ML estimates for real and hypothetical materials.

Calculations on BeGeLi₂Te₄ in I4̄ with ML-r²SCAN+rVV10 yield a bulk modulus of 33.2 GPa.